These notes report only estimates from a machine-learned model of what the named methods would give, not calculations or measurements. Some random noise has been added.

Within ML-r2SCAN+rVV10, the separation energy per unit area (after relaxation, impurity kept on the side that minimizes the energy) for an interface holding 7.5 atoms of H per square nanometre between Tl(0001) and ζ-Fe2N-type Mo2C(110) (remark: this method has passed no lab check, and failed one on pairs that react) comes to 1.4 J/m².
If ML-r2SCAN is used for the Cu(111)/corundum-type Al2O3(0001) interface after the addition of Cl at an areal density of 11.5 nm^-2 (remark: not checked against measurements), the resulting film-substrate work of separation (including relaxation, with the impurity remaining on the surface where it is more stable) is 0.3 J/m².
If you need the pair binding strength (energy by which the neutral pair lies below its separate neutral constituents) for a pair of adjacent defects in SiGe comprising Cu on the Si sublattice and the H interstitial, ML-HSE06 gives about 2.1 eV.
The short answer is that the ML-r2SCAN relaxed work of separation (impurity left on the energetically preferred surface) for an interface holding 0.62 ML of Si between RuAl(110) and ZrO2(111) (baddeleyite structure) (remark: not checked against measurements) is 0.9 J/m2.
